These calculated values have been blurred a little, so none is exact

* bixbyite In2O3 in Ia-3, Ti on In's site next to interstitial H: approximate DFT-HSE06 binding energy (positive if they attract) (between neutral defects) -0.25 eV
* alpha-SnO, Na_Sn-F_O complex: approximate DFT-HSE06 binding energy (positive if they attract) (Fermi level at the valence band's top) 0.49 eV
* gallium nitride (GaN), Be_Ga-As_N complex: approximate DFT-HSE06 (remark: As_N–Be_Ga can rearrange into a lower defect) binding energy (positive if they attract) (As_N(0) + Be_Ga(0) → As_N–Be_Ga(0)) 1.43 eV
* monoclinic Ga₂O₃, S_O-N_O complex: approximate DFT-HSE06 binding energy (positive if they attract) (between neutral defects) -0.19 eV
* CaF2 in Fm-3m, Na migration by the vacancy mechanism, fluorite-type, on Ca's site, paired with a vacancy of Ca, charge -3: approximate DFT-HSE06 (remark: The guest and the vacancy have formal charges of one sign, so they may repel, and be kept together only by the definition) migration barrier (in all three dimensions) 1.93 eV
* monoclinic HfO₂, Lu_Hf-La_Hf complex: approximate DFT-HSE06 (remark: the host may rearrange around La_Hf–Lu_Hf(+1); the host may rearrange around La_Hf–Lu_Hf(0)) transition level above valence band (+1/0) 0.96 eV
* α-quartz GeO₂, interstitial chromium (Crᵢ) diffusion, q=+3, unpaired electrons: 3: approximate DFT-HSE06 migration barrier (along [0 0 1]) 0.9 eV
* 3C-SiC, nitrogen–vacancy pair moving on the carbon sublattice, q=+1: approximate DFT-HSE06 migration barrier (in all three dimensions) 4.01 eV
* cubic Y₂O₃ in #206, Vac_O-Ge_Y complex: approximate DFT-HSE06 transition level above valence band (+3/+1) 2.44 eV
* diamond cubic Si in Fd-3m, Se on Si's site next to interstitial Cl: approximate DFT-HSE06 binding energy (positive if they attract) (Fermi level at mid-gap) 0.99 eV
* monoclinic ZrO2 in P21/c, Hf on Zr's site next to Hf on Zr's site: approximate DFT-HSE06 binding energy (positive if they attract) (Hf_Zr(0) + Hf_Zr(0) → Hf_Zr–Hf_Zr(0)) 0.54 eV
* orthorhombic Si₂N₂O, interstitial molybdenum (Moᵢ) diffusion, q=+2, unpaired electrons: 4: approximate DFT-r2SCAN migration barrier (along [0 0 1]) 0.76 eV